Rough figures, taken from calculations and perturbed at random

* 4H-SiC (P63mc), single Al atom replacing Si paired with Sc substituting for Si at nearest-neighbour distance: approximate HSE06 binding energy associated with Al_Si(-1) + Sc_Si(-1) → Al_Si–Sc_Si(-2) -0.54 eV
* HfO2 (Pca21), N_O-Ti_Hf pair: approximate HSE06 binding energy (attraction positive) for N_O(-1) + Ti_Hf(0) → N_O–Ti_Hf(-1) -0.1 eV
* α-quartz SiO2, Zr at a site normally held by Si and As substituting for Si side by side: approximate HSE06 (remark: the host may rearrange around As_Si–Zr_Si(-1)) pair binding energy for a Fermi level at the conduction band's bottom 0.73 eV
* α-Al2O3 (R-3c), Ga on Al's site next to interstitial O: approximate HSE06 energy of the +1/0 transition above the valence band top 1.03 eV
* diamond cubic Si (Fd-3m), Bi_Si-P_Si complex: approximate HSE06 binding energy of the neutral pair 0.33 eV
* HfZrO4, interstitially diffusing Ca in charge state +2, ordered ferroelectric: approximate r2SCAN (remark: r2SCAN's barrier changed by +0.34 eV from the smaller supercell to the larger, so it may not be converged in the cell's size) energy barrier for diffusion (excluding formation) (along [1 0 0]) 2.11 eV
* wurtzite AlN, complex of an empty Al lattice site and Mg at a site normally held by Al at nearest-neighbour separation: approximate HSE06 (remark: Mg_Al–v_Al can rearrange into a lower defect; v_Al can rearrange into a lower defect) binding energy with the Fermi level at mid-gap -0.92 eV
* cubic BN, In on interstitial sites in charge state +3: approximate HSE06 (remark: In r2SCAN a form with the displaced host atom further from the guest, or the host further rearranged, lies up to 0.3 eV below the lowest compact form) migration enthalpy (in all three dimensions) 4.75 eV